Surrogate-model predictions

Within ML-predicted r2SCAN, interstitial Ag diffusion in C (Fd-3m) (diamond-cubic, charge +1) is found to have a migration barrier of 2.33 eV. The F_O substitutional defect directly beside interstitial Cl in orthorhombic Si2N2O was studied in estimated HSE06, where its stabilization energy of the pair in F_O(+1) + Cl_i(-1) → F_O–Cl_i(0) equals 2.85 eV. Lu on Zr's site next to Si on Hf's site in HfZrO4 (Pc) (an ordered alloy) was studied in ML-predicted HSE06 (remark: shallow levels aren't counted), where its +1/0 level below the conduction band minimum equals 4.88 eV. A single Mg atom replacing Si paired with substitutional Au on the C site at nearest-neighbour distance in 4H-SiC was studied in ML-predicted HSE06 (remark: shallow levels aren't counted), where its 0/-1 ionization level above the VBM equals 1.25 eV. A B_Zn substitution next to Ga replacing a Zn atom in wurtzite ZnO was studied in ML-HSE06, where its binding energy (positive if they attract) (Fermi level at mid-gap) equals -0.47 eV. La on Hf's site next to interstitial Ni in monoclinic HfO2 (P21/c) was studied in ML-estimated HSE06 (remark: shallow levels aren't counted), where its energy of the -1/-2 transition below the conduction band bottom equals 0.2 eV. Within ML-predicted HSE06, a defect pair of the vanadium interstitial and the vanadium interstitial in GaP is found to have a complex binding energy for vanadium_i[+] + vanadium_i[2+] → (vanadium_i–vanadium_i)[3+] (> 0 is attractive) of -0.12 eV. Na substituting for Ge and the Co interstitial on neighbouring sites in rutile GeO2 (P42/mnm) was studied in ML-estimated HSE06 (remark: shallow levels aren't counted), where its 0/-1 level below the conduction band minimum equals 2.2 eV. A complex of S on the N site and Sr in place of one Si atom in beta-Si3N4 was studied in ML-estimated HSE06, where its neutral complex dissociation energy equals 4.67 eV. Within ML-estimated HSE06, the C_In substitutional defect paired with a single Cl atom replacing O at nearest-neighbour distance in bixbyite In2O3 (remark: shallow levels aren't counted) is found to have a charge transition level (+1/0) below the conduction band minimum of 0.02 eV. Within ML-HSE06, Mn on Sc's site next to interstitial Cu in bixbyite Sc2O3 is found to have a binding energy in the neutral charge state of 3.17 eV. Within ML-estimated HSE06, a complex of a Si_Ga substitution and a Li interstitial in cubic GaAs is found to have a charge-conserving binding energy for Si_Ga(+1) + Li_i(+1) → Si_Ga–Li_i(+2) of -0.38 eV. Within surrogate HSE06, the first-neighbour pair formed by the Mo-on-Zr substitution and a single Mg atom replacing Zr in monoclinic ZrO2 is found to have a binding energy of the -3 complex of -0.28 eV. Within ML-HSE06, Sb in interstitial configuration with charge +3 in Al2O3 (R-3c) (corundum) is found to have a long-range migration barrier of 2.85 eV. Within ML-estimated HSE06, interstitial Cu next to interstitial N in bulk 2H-MoS2 is found to have a binding energy (positive if they attract) (Fermi level at mid-gap) of 0.96 eV. The Sn_Y-Zn_Y complex in bixbyite Y2O3 was studied in estimated HSE06 (remark: shallow levels aren't counted), where its ε(+2/+1) − E_V equals 0.68 eV. Within surrogate HSE06, the nearest-neighbour configuration of one Ge atom in place of a host Al atom and one S atom in place of a host As atom in zinc-blende AlAs (remark: shallow levels aren't counted) is found to have a (+1/0) level measured from the valence band maximum of 1.57 eV. Re on Ga's site next to Sn on Ga's site in β-Ga2O3 was studied in ML-estimated HSE06 (remark: shallow levels aren't counted), where its +3/+2 ionization level above the VBM equals 2.18 eV. Within surrogate HSE06, a nearest-neighbor pair of interstitial N and a Mn atom at an interstitial site in rock-salt MgO is found to have a defect-pair binding energy for Mn_i(+1) + N_i(-1) → Mn_i–N_i(0) of 1.53 eV. Interstitial As atoms, q = +1 in YOF (rhombohedral) was studied in ML-estimated r2SCAN, where its migration barrier equals 1.38 eV. Within ML-predicted HSE06, the Te_F-F_i pair in α-CaF2 is found to have a pair binding energy at total charge -2 of 0.28 eV. Within ML-HSE06, Ag on Al's site next to Be on Al's site in wurtzite AlN (remark: shallow levels aren't counted) is found to have a location of ε(+1/0) above the valence band edge of 0.34 eV. An interstitial Li atom as a nearest neighbour of one Fe atom in place of a host Cd atom in cubic CdTe was studied in ML-estimated HSE06, where its equilibrium binding energy at the valence band's top equals 0.03 eV. Re on Sn's site next to a vacancy of Sn in alpha-SnO was studied in ML-predicted HSE06, where its binding energy of the pair in charge state +1 equals 1.72 eV. Within ML-predicted HSE06, a nearest-neighbor pair of Y in place of one Ga atom and Sc substituting for Ga in wurtzite GaN is found to have a binding energy (positive if they attract) (Fermi level at the conduction band's bottom) of 0 eV. Within surrogate HSE06, a complex of Ta on the Be sublattice and an interstitial Li atom at nearest-neighbour separation in wurtzite BeO (P63mc) (remark: shallow levels aren't counted) is found to have a +2/+1 level relative to the VBM of 6.23 eV. Within ML-predicted HSE06, a F_i interstitial next to an O_i interstitial in alpha-quartz SiO2 (P3221) (remark: shallow levels aren't counted) is found to have a thermodynamic charge transition level (+1/0) from the valence band of 0.61 eV. Interstitially diffusing Pd in charge state +2 in rhombohedral LiTaO3 was studied in ML-HSE06, where its hopping barrier for long-range diffusion equals 1.89 eV. Within ML-estimated HSE06, Ge_i^+4 in Y3Al5O12 (garnet) is found to have a kinetic barrier to long-range diffusion of 1.45 eV. The Pd_Si-S_Si pair in silicon was studied in estimated HSE06, where its stabilization energy of the pair in Pd_Si(0) + S_Si(+1) → Pd_Si–S_Si(+1) equals 1.54 eV. Migration of interstitial N in Cu2O (Pn-3m) (cuprite, charge -1) was studied in ML-estimated r2SCAN, where its migration enthalpy equals 1.02 eV. Within ML-estimated HSE06, Zn on La's site next to a vacancy of La in hexagonal La2O3 (P-3m1) is found to have a binding energy of the -6 complex of -0.76 eV.